Values estimated by a neural network for known or invented materials (not first-principles results):

We ran ML-r²SCAN on Y3NiIr3Sn2 (P-62m) and found that its predicted VBM–CBM gap is 0.00 eV. We ran ML-r²SCAN on La6In5Ge (Cmmm) and found that its K0 is 51.4 GPa. When Ta6NbCo3PdS21 (P3m1) is calculated with ML-r²SCAN+rVV10, the formation energy from the elements is -0.96 eV atom⁻¹. When the (110) surface of NaCaScMoO6 (Pc) is calculated with ML-r²SCAN, the γ_surf is 1.10 J/m2. We ran ML-r²SCAN+rVV10 on Pt (111) deposited on MoSi2 (101) (remark: this method failed a lab check) and found that its work of separation (WoS) is 4.50 J/m2. We ran ML-HSE on Ba3Al4O9 (P-1) and found that its ε∞ is 2.82. We ran ML-r²SCAN on TaZrMnLi (P4mm) and found that its formation energy from the elements is 0.10 eV atom⁻¹. We ran ML-r²SCAN on a-Se0.67Te0.14Ge0.1As0.09 (remark: a learned potential made the glass) and found that its εs is 11.7. When a CaF2 (111) [Fm-3m]/HfO2 (101) [P4_2/nmc] stack is calculated with ML-r²SCAN+rVV10 (remark: this method failed a lab check), the work of interfacial separation is 1.43 J/m2. We ran ML-r²SCAN on CaDy3Al12Co20 (P63mc) and found that its ωp is 1.86 eV. We ran ML-r²SCAN+rVV10 on R3m BaTiO3(11-20) on F-43m LiAlSi(110) (remark: this method failed a lab check) and found that its work of interfacial separation is 1.57 J/m2. We ran ML-r²SCAN+rVV10 on ZnSi6P2N12 (R-3) and found that its predicted VBM–CBM gap is 4.18 eV. We ran ML-r²SCAN+rVV10 with HSE06 band edges on a NiAl (110) [Pm-3m]/La3TaO7 (001) [Cmcm] stack (remark: this method failed a lab check) and found that its electron Schottky barrier is 1.58 eV. When Pnma Pt3Ge2(100) on R-3m RbLuS2(0001) is calculated with ML-r²SCAN+rVV10 (remark: this method failed a lab check), the work of interfacial separation is 0.53 J/m2. We ran ML-r²SCAN on a (10-10) slab of Ti6Sn2Sb (P-62m) and found that its γ_surf is 1.50 J/m2. We ran ML-HSE on F on O's site in BiSb3O9 (P21/m) (remark: further charges may be stable) and found that its (0/-1) charge transition level above the VBM is 3.38 eV. We ran ML-r²SCAN+rVV10 on amorphous Al70Ge30 oxide (remark: a learned potential made the glass) and found that its material density is 3.72 g cm⁻³. When a (01-12) slab of CaIr3 (R-3m) is calculated with ML-r²SCAN, the WF is 4.08 eV. We ran ML-r²SCAN on ZrFeGe2PdAu (C2/m) and found that its ωp is 2.18 eV. When a dilute solid solution of silver in C (P6_3/mmc) is calculated with ML-r²SCAN+rVV10, the solution enthalpy referenced to the pure solute element is 7.61 eV. We ran ML-r²SCAN on Zn4CrSe5 (P-6m2) (remark: without LO-TO splitting) and found that its top zone-centre optical mode is 254 1/cm. We ran ML-r²SCAN on MnFe15 (Pm-3m) and found that its average linear thermal expansivity at T = 300 K is 12.2 ppm/K. When a-CH (atomic ratio C:H = 61:39, mass density 2.066 g cm⁻³) is calculated with ML-r²SCAN+rVV10 (remark: a learned potential made the glass), the Young's modulus (Y) is 194 GPa. When a (21-31) slab of Sc6RuBi2 (P-62m) is calculated with ML-r²SCAN, the γ_surf is 1.06 J/m2.